Sr2CuAl(011) surface (No. 38) by ML-r2SCAN → fluorine adsorption energy calculated with the r²SCAN functional -3.1 eV
Ca6N3ICl2 (P-3m1) by ML-r2SCAN → me* 0.6 m₀
LiMgN(100) surface (No. 64) by ML-r2SCAN → ionization potential 3.1 eV
Cr4N5 (P-1) by ML-PBEsol → resistivity ρ at 300 K 107 μΩ cm
NaZnSnSb (No. 4) by ML-r²SCANh → static dielectric constant κ 25
Pnma SrH2(100) covered by Cmc21 Al4CO4(110) by ML-r²SCAN+rVV10 (remark: this method failed a lab check) → work of separation 1.4 J/m²
BaGa2O4 (No. 227), temp. 300 K by ML-r2SCAN → lattice thermal conductivity κl in the absence of isotopic disorder 2.3 W/(m·K)
ZrCl4(101) surface (No. 141), from the bulk band edges by ML-r²SCAN+rVV10 → ionization potential 8.2 eV
ScNi deposited on AlP(001) by ML-r²SCAN with HSE06 band edges (remark: this method failed a lab check) → n-type barrier height 0.3 eV
ordered Ga0.25Al0.75P (No. 215), neutral gallium vacancy (VGa), at the Ga-rich extreme by ML-r2SCAN → E_form 5.1 eV
KBa3RuO6 (No. 167) by ML-r2SCAN → me* 9 m₀
Ti6Nb7Zn(02-21) surface (No. 148) by ML-r2SCAN → specific surface energy 2.1 J/m²
Na2CdZn2O4 (No. 29) by ML-r2SCAN → predicted electronic band gap 1.2 eV
CuPdO3 (No. 43) by ML-PBE0 → high-frequency dielectric constant 9
TiTe on Si(001), with segregated In by ML-r²SCAN with HSE06 band edges (remark: this method failed a lab check) → n-type barrier height 0.4 eV
InGaSb2S4 (No. 2) by ML-r2SCAN → me* 0.3 m₀
BaSn4Te5 (No. 71) by ML-r²SCAN+rVV10 → me* 0.18 m₀
C6H5O4N3 (No. 2) by ML-r²SCAN+rVV10 → B0 16 GPa
KTa0.5Sb0.5O3/LaScO3 on BaSnO3(001) by an ML model of a dielectric-dependent hybrid + SOC (remark: this method failed a lab check) → valence band lineup (first layer measured from the second layer) -0.2 eV
LiBe4P3 (Cmcm) by ML-r2SCAN → average linear thermal expansion coefficient at 300 K 14 10⁻⁶/K
BaAgTeF (P4/nmm), F vacancy, in the growth that favours it most by ML-r²SCAN+rVV10 with HSE06 band edges (remark: further charges may be stable) → midgap formation energy 1.7 eV
Cd4Cr2O9 (No. 165), cadmium diffusing interstitially, ion charge: 2, path: the easiest by ML-HSE06 on a learned potential's paths → Em 0.5 eV
HgTe2Pd2I4 (No. 193) by ML-r²SCAN+rVV10 → B0 24 GPa
GeSeS (C2/m) by ML-r²SCAN+rVV10 → hole effective mass 1.1 m₀